Surrogate-model predictions

the L12 CuAu3(110)/hexagonal Ni3N(0001) interface was studied in ML-predicted r2SCAN+rVV10, where its separation work equals 3.18 J/m2.

Within ML-predicted r2SCAN+rVV10, the B2 TiTc(110)/L10 NbIr(110) interface is found to have a separation work of 5.21 J/m2.

Within ML-predicted r2SCAN+rVV10, the tetragonal ZrH2(112)/β-WP2(021) interface is found to have a separation work of 2.68 J/m2.

Fd-3m ZnCr2O4(100) on I4/m Ba2CaWO6(110) was studied in ML-predicted r2SCAN+rVV10, where its separation work equals 2.18 J/m2.